Machine-learning estimates, not calculations

At the ML-estimated r²SCAN+rVV10 level, the Li(110)/Ta2O5(100) interface (remark: this method failed a lab check: a work of adhesion's change between two substrates) shows a work of separation of 1.57 J/m².

At the ML-estimated r²SCAN+rVV10 level, NiSb2(110) (Pnnm) deposited on Na(110) (Im-3m) shows a work of separation of 1.3 J/m².

According to ML-estimated r²SCAN+rVV10, YNi2(111) (Fd-3m) deposited on CaCd2As2(10-11) (P-3m1) (remark: this method failed a lab check: work of separation) has a work of separation of 2.13 J/m².

According to ML-estimated r²SCAN+rVV10, Fe(110) (Im-3m) deposited on HfIr3(100) (Pm-3m) has a work of separation of 5.07 J/m².